amorphous 61.7Al2O3·26.1SiO2·12.2Nb2O5 by ML-r2SCAN+rVV10 (remark: a learned potential made the glass) => density (d) 3.37 g/cm3
Fe69Ni4Si27 metallic glass by ML-r2SCAN meta-GGA (remark: a learned potential made the glass) => density (d) 6.85 g/cm3
amorphous Sb42Ge31Zn27 oxide by ML-r2SCAN+rVV10 (remark: a learned potential made the glass) => density (d) 5.38 g/cm3
amorphous As50P15Te35 by ML-r2SCAN+rVV10 (remark: a learned potential made the glass) => density (d) 4.98 g/cm3
amorphous Ta54Al30Bi16 oxide by ML-r2SCAN+rVV10 (remark: a learned potential made the glass) => density (d) 6.89 g/cm3
Fe83Al10B7 metallic glass by ML-r2SCAN meta-GGA (remark: a learned potential made the glass) => density (d) 7.05 g/cm3
amorphous Mg85Si7Hf8 oxide by ML-r2SCAN+rVV10 (remark: a learned potential made the glass) => density (d) 3.73 g/cm3
a-Ge21As51Se28 by ML-r2SCAN+rVV10 (remark: a learned potential made the glass) => density (d) 4.67 g/cm3
a-Ge35Te23S42 by ML-r2SCAN+rVV10 (remark: a learned potential made the glass) => density (d) 3.87 g/cm3
amorphous La40Si31Ba29 oxide by ML-r2SCAN+rVV10 (remark: a learned potential made the glass) => density (d) 5.11 g/cm3
a-Sn11As11Te14Se64 by ML-r2SCAN+rVV10 (remark: a learned potential made the glass) => density (d) 4.75 g/cm3
a-Y30Te62S8 by ML-r2SCAN+rVV10 (remark: a learned potential made the glass) => density (d) 5.40 g/cm3
amorphous 42SnO2·13.6Al2O3·27.3TeO2·17WO3 by ML-r2SCAN+rVV10 (remark: a learned potential made the glass) => density (d) 5.63 g/cm3
amorphous Si83La11Zr6 oxide by ML-r2SCAN+rVV10 (remark: a learned potential made the glass) => density (d) 2.89 g/cm3
amorphous Al61Mg33Si6 oxide by ML-r2SCAN+rVV10 (remark: a learned potential made the glass) => density (d) 3.00 g/cm3
amorphous 40.8Al2O3·59.2HfO2 by ML-r2SCAN+rVV10 (remark: a learned potential made the glass) => density (d) 6.36 g/cm3